P4/mmm TiAl(101) on P3121 GeO2(10-11) by ML-r2SCAN+rVV10 with HSE06 band edges (remark: this method failed a lab check) -> Φ_Bn 0.2 eV
rhombohedral MoB2(10-14)/cubic InAs(100) stack by ML-r2SCAN+rVV10 with HSE06 band edges (remark: this method failed a lab check) -> Φ_Bn -0.2 eV
B2 NdHg(100)/orthorhombic SiSe2(110) stack by ML-r2SCAN+rVV10 with HSE06 band edges (remark: this method failed a lab check; 4f levels left out) -> Φ_Bn 0.7 eV
P21/m HfTe3(10-1) on R-3m KSmS2(10-14) by ML-r2SCAN+rVV10 with HSE06 band edges (remark: this method failed a lab check; 4f levels left out) -> Φ_Bn 1.7 eV
delafossite PtCoO2(01-12)/cubic CaO(100) stack by ML-r2SCAN+rVV10 with HSE06 band edges (remark: this method failed a lab check) -> Φ_Bn 3.6 eV
hexagonal Re(0001)/tetragonal AcOBr(001) stack by ML-r2SCAN+rVV10 with HSE06 band edges (remark: this method failed a lab check) -> Φ_Bn 1.5 eV
face-centered cubic Pd(110)/orthorhombic Sb2Se3(100) stack by ML-r2SCAN+rVV10 with HSE06 band edges (remark: this method failed a lab check) -> Φ_Bn 0.7 eV
orthorhombic Pd3Te2(010)/tetragonal AlGaAs2(112) [zincblende (110)] stack by ML-r2SCAN+rVV10 with HSE06 band edges (remark: this method failed a lab check) -> Φ_Bn 1.0 eV
hexagonal Ru(10-11)/trigonal Ag2BaS2(10-11) stack, fit 3 by ML-r2SCAN+rVV10 with HSE06 band edges (remark: this method failed a lab check) -> Φ_Bn 0.0 eV
P6/mmm CoSn(0001) on Pnma BaBr2(001) by ML-r2SCAN+rVV10 with HSE06 band edges (remark: this method failed a lab check) -> Φ_Bn 2.0 eV
P63/mmc PtSb(10-10) on Fm-3m CaSe(100) by ML-r2SCAN+rVV10 with HSE06 band edges (remark: this method failed a lab check) -> Φ_Bn 1.8 eV
cubic Laves phase YPt2(100)/monoclinic Ba2ZnO3(001) stack, fit 2 by ML-r2SCAN+rVV10 with HSE06 band edges (remark: this method failed a lab check) -> Φ_Bn 1.0 eV
cubic CoSi(100)/marcasite-type OsSb2(010) stack by ML-r2SCAN+rVV10 with HSE06 band edges (remark: this method failed a lab check) -> Φ_Bn 0.1 eV
monoclinic MoO2(10-1)/orthorhombic GeF2(101) stack by ML-r2SCAN+rVV10 with HSE06 band edges (remark: this method failed a lab check) -> Φ_Bn 2.9 eV
P-31c Ti6O(10-10) on P42/nmc ZrO2(001), fit 2 by ML-r2SCAN+rVV10 with HSE06 band edges (remark: this method failed a lab check) -> Φ_Bn 1.0 eV
hexagonal Be(0001)/cubic Na2Se(110) stack, fit 3 by ML-r2SCAN+rVV10 with HSE06 band edges (remark: this method failed a lab check) -> Φ_Bn 0.6 eV